crystal	symmetry	method	Im ε_inter at ħω = 0.5 eV
hexagonal Fe12Mn9Sc3Mg5Y	P-62m	ML-r²SCAN	74
tetragonal Al7PdSc2	P-4m2	ML-r²SCAN	58